ML estimates for possibly hypothetical materials (not simulated directly)

Mn₂GeC (space group P6₃/mmc, No. 194); ML-r2SCAN meta-GGA; resistivity at 300 K 50 μΩ cm
TbCu2Al3 (space group P6/mmm); ML-r2SCAN meta-GGA; resistivity at 300 K 14.0 μΩ cm
Cu₃Mg (space group Cmcm, No. 63); ML-r2SCAN meta-GGA; resistivity at 300 K 3.56 μΩ cm
Hf2Zr3Sc4Ir9 (space group P-3m1); ML-DFT (PBEsol); resistivity at 300 K 18.5 μΩ cm
InGeBi (space group Pnma, No. 62); ML-PBEsol with spin–orbit coupling; resistivity at 300 K 44.3 μΩ cm
MgBeSi (space group P4/nmm); ML-r2SCAN meta-GGA; resistivity at 300 K 38.5 μΩ cm
U2ZrS5 (space group Pnma); ML-r2SCAN meta-GGA; resistivity at 300 K 131 μΩ cm
LuPtIn₂ (space group Cmcm, No. 63); ML-PBEsol with spin–orbit coupling; resistivity at 300 K 22.8 μΩ cm